Estimates for ideal, clean interfaces

crystal, functional, remark, result
CaCl₂(100) (Pnnm)/RbCl(100) (Fm3̄m), surrogate r²SCAN+rVV10, -, work of separation per unit area 0.16 J/m^2
SiTe₂(0001) (P3̄m1)/Hf₂Te(001) (C2/m), surrogate r²SCAN+rVV10, -, work of separation per unit area 1.04 J/m^2
P6422 TaSi2(0001) on P6/mmm TiB2(0001), surrogate r²SCAN+rVV10, -, work of separation per unit area 5.48 J/m^2
R-3m PdCoO2(01-12) on Fm-3m Ca(110), surrogate r²SCAN+rVV10, -, work of separation per unit area 2.76 J/m^2
Ce(111)/Nb-terminated Nb₂AlC(0001) (211 MAX type), surrogate r²SCAN+rVV10, "this method has passed no lab check, and failed one on pairs that react", interface separation energy 3.44 J/m^2
SrZrO₃(110) (Pm3̄m)/LaCuOSe(100) (P4/nmm), surrogate r²SCAN+rVV10, -, work of separation per unit area 1.06 J/m^2
MgSiAs₂(100) (I4̄2d)/ZnGeAs₂(100) (I4̄2d), surrogate r²SCAN+rVV10, -, work of separation per unit area 2.09 J/m^2
W(110) (Im3̄m)/FePt(100) (P4/mmm), surrogate r²SCAN+rVV10, -, work of separation per unit area 5.1 J/m^2
Al(111)/MgWO₄(1̄11) (wolframite type), surrogate r²SCAN+rVV10, this method failed a lab check: a work of adhesion's change between two substrates, interface separation energy 0.9 J/m^2
TaTe₄(100) (P4/mcc)/Co₂AlSi₂(112̄0) (P3̄m1), surrogate r²SCAN+rVV10, -, work of separation per unit area 1.01 J/m^2
Sc(0001)/ZrC(001) (rock salt type), surrogate r²SCAN+rVV10, "this method has passed no lab check, and failed one on pairs that react", interface separation energy 2.85 J/m^2
Nb₂Se(100) (C2/m)/Nb₃B₄(001) (Immm), surrogate r²SCAN+rVV10, -, work of separation per unit area 3.25 J/m^2
CoAl(110) on NaTaO3(120) (orthorhombic perovskite structure), surrogate r²SCAN+rVV10, this method failed a lab check: a work of adhesion's change between two substrates, interface separation energy 0.86 J/m^2
Pd(111)/MgF₂(101) (rutile type), surrogate r²SCAN+rVV10, this method failed a lab check: a work of adhesion's change between two substrates, interface separation energy 0.61 J/m^2
K(110)/Al-terminated V₂AlC(0001) (211 MAX type), surrogate r²SCAN+rVV10, "this method has passed no lab check, and failed one on pairs that react", interface separation energy 0.84 J/m^2
TaP(101) (I4₁md)/Er(0001) (P6₃/mmc), surrogate r²SCAN+rVV10, -, work of separation per unit area 3.96 J/m^2
P6/mmm MgB2(10-11) on P63/mmc WS2(0001), surrogate r²SCAN+rVV10, this method failed a lab check: work of separation, work of separation per unit area 0.57 J/m^2
NiB(010) (Cmcm)/ZrCoBi(110) (F4̄3m), surrogate r²SCAN+rVV10, this method failed a lab check: work of separation, work of separation per unit area 2.47 J/m^2
Au(110) (Fm3̄m)/BaAg₅(0001) (P6/mmm), surrogate r²SCAN+rVV10, -, work of separation per unit area 2.35 J/m^2
TiSi₂(001) (Fddd)/AlInAs₂(001) (P4̄m2) [zincblende (100)], surrogate r²SCAN+rVV10, this method failed a lab check: work of separation, work of separation per unit area 1.32 J/m^2
Ca₂ZnN₂(001) (I4/mmm)/MgTe₂(100) (Pa3̄), surrogate r²SCAN+rVV10, -, work of separation per unit area 0.51 J/m^2
Zr₅Te₄(100) (I4/m)/Pd₃Sn(110) (Pm3̄m), surrogate r²SCAN+rVV10, -, work of separation per unit area 1.72 J/m^2
Ni₂In₃(011̄1) (P3̄m1)/HgF₂(110) (Fm3̄m), surrogate r²SCAN+rVV10, this method failed a lab check: work of separation, work of separation per unit area 2.01 J/m^2
ZrGe₂(010) (Cmcm)/Mo(111) (Im3̄m), surrogate r²SCAN+rVV10, -, work of separation per unit area 3.87 J/m^2